Estimates for ideal, clean interfaces

We ran ML-estimated r²SCAN+rVV10 on a tetragonal Sn (110)/A15 Nb3Au (110) junction and found that its work of separation is 3.1 J/m2.
When a cubic LaH2 (111)/orthorhombic RuGa2 (111) junction is calculated with ML-estimated r²SCAN+rVV10 (remark: this method failed a lab check: work of separation), the work of separation is 1.7 J/m2.
When an orthorhombic ZrGe2 (010)/cubic LuRh2 (111) junction is calculated with ML-estimated r²SCAN+rVV10, the work of separation is 3.8 J/m2.
When P4/mmm MnAl(001) on P-3m1 MgBr2(0001) is calculated with ML-estimated r²SCAN+rVV10 (remark: this method failed a lab check: work of separation), the work of separation is 0.3 J/m2.
We ran ML-estimated r²SCAN+rVV10 on Fm-3m Co2MnSi(110) on Pm-3n V3Ge(110) and found that its work of separation is 4.7 J/m2.
When a fcc Ag (111)/hexagonal CdSe (11-20) junction is calculated with ML-estimated r²SCAN+rVV10 (remark: this method failed a lab check: work of separation), the work of separation is 0.8 J/m2.
When a cubic LaPd3 (100)/hexagonal WC (11-20) junction is calculated with ML-estimated r²SCAN+rVV10, the work of separation is 3.6 J/m2.
When a bcc Li (100)/cubic NiAl (111) junction is calculated with ML-estimated r²SCAN+rVV10, the work of separation is 2.5 J/m2.